Approximate values: calculated results with some random noise added.

Next is HfSiS/PtS2 monolayer, where approximate r2SCAN+rVV10 puts the unrelaxed separation energy per unit area at 0.15 J m-2.
The predicted (2-/3-) level relative to the valence band maximum for the oxygen–titanium complex (O_i–Ti_Zr) in monoclinic zirconium oxide (remark: the host may rearrange around Ti_Zr–O_i(-3)), using approximate r²SCAN, is about 3.54 eV.
Property: (+/0) level relative to the valence band maximum; system: Sr on Hf's site next to Ti on Hf's site in HfO2 (Pca21) (remark: the host may rearrange around Sr_Hf–Ti_Hf(+1); the host may rearrange around Sr_Hf–Ti_Hf(0)); approximate r²SCAN value: -0.4 eV.
Approximate r2SCAN (VASP, relaxed) segregation energy ΔE_seg vs. bulk for P for Si in the film (site 3, with 3 Y and 3 Si as neighbours) at a contact of amorphous Y0.33Si0.67 on Si, sample 4: -1.28 eV.
Note that the approximate HSE06 E_bind (> 0 is attractive) for Ge_Si (q = 0) + Vac_Si (q = -2) ⇌ (Ge_Si–Vac_Si) (q = -2) for Ge on Si's site next to a vacancy of Si in diamond cubic Si (Fd-3m) (remark: the host may rearrange around Ge_Si–v_Si(-2); the host may rearrange around v_Si(-2)) is 0.4 eV.
The unrelaxed separation energy per unit area that approximate r2SCAN+rVV10 assigns to W(110)/ZrNCl monolayer is 0.51 J m-2.
With approximate HSE06, the highest saddle-point energy for solute jumps for migration of the Te_Si–Vac_Si pair in 4H-carborundum (1+ charge state, unpaired electrons: 1) is about 5.37 eV.
What does approximate HSE06 give for the E_bind (> 0 is attractive) for La_Hf (q = +1) + Zr_Hf (q = 0) ⇌ (La_Hf–Zr_Hf) (q = +1) of the zirconium–lanthanum complex (ZrHf–LaHf) in ferroelectric orthorhombic hafnium dioxide (remark: the host may rearrange around La_Hf–Zr_Hf(+1); the host may rearrange around La_Hf(+1))? about -0.2 eV.
With approximate HSE06, the metastable (5+/4+) level's depth below the conduction band minimum for the titanium–carbon complex (TiHf–CO) in m-hafnium dioxide is 4.4 eV.
Q: What is the approximate HSE06 substitutional impurity energy in the bulk of the germanium, referenced to the principal interfacial site for Be substituting for Ge at the interface between GaAs and the Ge(110) substrate (1.46×10¹⁴ cm⁻²)? A: 0.1 eV.
According to approximate r²SCAN, the E_bind (> 0 is attractive) for C_Al (q = 0) + Si_Al (q = +1) ⇌ (C_Al–Si_Al) (q = +1) for the silicon–carbon complex (SiAl–CAl) in corundum (aluminium oxide) equals 0.86 eV.
Question: For an YGa contact to GaN(000-1) (remark: this method failed its lab check), what is the φ_Bn in approximate r2SCAN with HSE06 band edges? Answer: about 0.8 eV.
With the approximate HSE06 functional, the barrier to long-range migration in three dimensions for Ge_i migration in zinc blende aluminium arsenide (neutral charge state) works out to about 0.23 eV.
